compound, theory, remark, result
"β-(Al₀.₆₂₅Ga₀.₃₇₅)₂O₃/β-(Al₀.₃₇₅Ga₀.₆₂₅)₂O₃ interface, strained to β-Al₁.₅In₀.₂₅Ga₀.₂₅O₃ (010)", an ML model of a dielectric-dependent hybrid with spin–orbit coupling, this method failed a lab check, conduction band offset (β-Al₀.₇₅Ga₁.₂₅O₃ relative to β-Al₁.₂₅Ga₀.₇₅O₃) -0.54 eV
"SrZr₀.₅Sn₀.₅O₃/KTaO₃ interface, strained to La₀.₅Bi₀.₅ScO₃ (001)", an ML model of a dielectric-dependent hybrid with spin–orbit coupling, this method failed a lab check, conduction band offset (KTaO₃ relative to SrZr₀.₅Sn₀.₅O₃) -2.58 eV
"β-Al₀.₅In₀.₂₅Ga₁.₂₅O₃/β-AlIn₀.₂₅Ga₀.₇₅O₃ interface, strained to β-Al₀.₇₅Ga₁.₂₅O₃ (2̄01)", an ML model of a dielectric-dependent hybrid with spin–orbit coupling, this method failed a lab check, conduction band offset (β-AlIn₀.₂₅Ga₀.₇₅O₃ relative to β-Al₀.₅In₀.₂₅Ga₁.₂₅O₃) 0.37 eV
"AgTaO₃/SrZr₀.₂₅Ti₀.₇₅O₃ interface, strained to Ba₀.₅Pb₀.₅TiO₃ (001)", an ML model of a dielectric-dependent hybrid with spin–orbit coupling, this method failed a lab check, conduction band offset (SrZr₀.₂₅Ti₀.₇₅O₃ relative to AgTaO₃) -0.11 eV
"β-(Al₀.₁₂₅Ga₀.₈₇₅)₂O₃/β-Al₀.₅In₀.₅GaO₃ interface, strained to β-Al₀.₇₅Ga₁.₂₅O₃ (001)", an ML model of a dielectric-dependent hybrid with spin–orbit coupling, this method failed a lab check, conduction band offset (β-Al₀.₅In₀.₅GaO₃ relative to β-Al₀.₂₅Ga₁.₇₅O₃) -0.31 eV
NaTaO3/KTaO3 on LaScO3(001), an ML model of a dielectric-dependent hybrid with spin–orbit coupling, this method failed a lab check, conduction band offset (KTaO₃ relative to NaTaO₃) -0.27 eV
β-Al0.75Ga1.25O3/β-Al1.25Ga0.75O3 on β-Al0.5Ga1.5O3(001), an ML model of a dielectric-dependent hybrid with spin–orbit coupling, this method failed a lab check, conduction band offset (β-Al₁.₂₅Ga₀.₇₅O₃ relative to β-Al₀.₇₅Ga₁.₂₅O₃) 0.48 eV
"β-(In₀.₁₂₅Ga₀.₈₇₅)₂O₃/β-AlGaO₃ interface, strained to β-Al₀.₂₅In₀.₂₅Ga₁.₅O₃ (010)", an ML model of a dielectric-dependent hybrid with spin–orbit coupling, this method failed a lab check, conduction band offset (β-AlGaO₃ relative to β-In₀.₂₅Ga₁.₇₅O₃) 1.25 eV
La0.5Bi0.5Al0.75Sc0.25O3/RbNbO3 on NaTa0.75Nb0.25O3(001), an ML model of a dielectric-dependent hybrid with spin–orbit coupling, this method failed a lab check, conduction band offset (RbNbO₃ relative to La₀.₅Bi₀.₅Al₀.₇₅Sc₀.₂₅O₃) -1.69 eV
"K₀.₅Ag₀.₅NbO₃/KTaO₃ interface, strained to Ca₀.₅Pb₀.₅Sn₀.₅Ti₀.₅O₃ (001)", an ML model of a dielectric-dependent hybrid with spin–orbit coupling, this method failed a lab check, conduction band offset (KTaO₃ relative to K₀.₅Ag₀.₅NbO₃) 0.60 eV
"KTaO₃/K₀.₅Ag₀.₅NbO₃ interface, strained to LaAlO₃ (001)", an ML model of a dielectric-dependent hybrid with spin–orbit coupling, this method failed a lab check, conduction band offset (K₀.₅Ag₀.₅NbO₃ relative to KTaO₃) -0.58 eV
"PbTiO₃/Sr₀.₅Pb₀.₅TiO₃ interface, strained to PbHfO₃ (001)", an ML model of a dielectric-dependent hybrid with spin–orbit coupling, this method failed a lab check, conduction band offset (Sr₀.₅Pb₀.₅TiO₃ relative to PbTiO₃) 0.10 eV
"YAl₀.₂₅Lu₀.₇₅O₃/CaSnO₃ interface, strained to SrTiO₃ (001)", an ML model of a dielectric-dependent hybrid with spin–orbit coupling, this method failed a lab check, conduction band offset (CaSnO₃ relative to YAl₀.₂₅Lu₀.₇₅O₃) -2.58 eV
"PbHf₀.₂₅Ti₀.₇₅O₃/PbTiO₃ interface, strained to Ca₀.₅Pb₀.₅HfO₃ (001)", an ML model of a dielectric-dependent hybrid with spin–orbit coupling, this method failed a lab check, conduction band offset (PbTiO₃ relative to PbHf₀.₂₅Ti₀.₇₅O₃) 0.02 eV
β-Al0.5Ga1.5O3/β-Al1.25In0.5Ga0.25O3 on β-Al0.5Ga1.5O3(−201), an ML model of a dielectric-dependent hybrid with spin–orbit coupling, this method failed a lab check, conduction band offset (β-Al₁.₂₅In₀.₅Ga₀.₂₅O₃ relative to β-Al₀.₅Ga₁.₅O₃) 0.21 eV
"PbTiO₃/CaGeO₃ interface, strained to NdGaO₃ (001)", an ML model of a dielectric-dependent hybrid with spin–orbit coupling, this method failed a lab check, conduction band offset (CaGeO₃ relative to PbTiO₃) 0.16 eV